formula	space group	system	functional	remark	result
Cu$_{3}$Al/a-SiO$_{2}$ interface	-	-	ML-DFT-r2SCAN	a learned potential made the glass; this method failed a lab check	EWF 4.1 eV
Fe-Ru-Ga compound FeRu$_{4}$Ga$_{3}$	Im-3m, cubic	(211) facet	ML-RPBE	-	RPBE adsorption energy of H -0.5 eV
a-Co$_{0.38}$Fe$_{0.24}$Zr$_{0.23}$B$_{0.15}$	-	-	ML-DFT-r2SCAN	a learned potential made the glass	density ρ 7.5 g/cc
Hg in Cu at 450 K	-	-	ML-DFT-r2SCAN	-	intergranular segregation free energy -0.5 eV
PtGe on top of ZnS(001)	-	-	ML-DFT-r2SCAN	-	interfacial energy γ 1.2 J/m²
Pb(001)/Si-ended La$_{2}$SiO$_{5}$(010) interface	-	-	ML-r²SCAN+rVV10 with HSE06 band edges	-	n-type SBH 2.3 eV
BGGS	P1, triclinic	at T = 300 K	ML-DFT-r2SCAN	-	lattice thermal conductivity without isotope scattering 1.0 W m-1 K-1
Sc-Zn-In compound ScZn$_{2}$In	Fm-3m, cubic	(110) facet	ML-DFT-r2SCAN	-	specific surface energy 1.0 J/m²
film of tetragonal Hf$_{3}$Te$_{2}$(001) on cubic CaTe(100)	-	-	ML-r²SCAN+rVV10 with HSE06 band edges	this method failed a lab check	n-type SBH 1.5 eV
actinium copper arsenide (AcCu$_{3}$As$_{3}$)	P6$_{3}$mc, hexagonal	-	ML-DFT-r2SCAN	-	bulk resistivity at room temperature 65 μΩ cm
hafnium(IV) oxide	P2$_{1}$/c, monoclinic	vanadium dopant on a hafnium site	ML-DFT-r2SCAN	further charges may be stable	(+/0) charge transition level above the VBM 1.8 eV
K3Cu2O5	Cmmm	-	ML-HSEsol	-	estimated band-gap energy 2.5 eV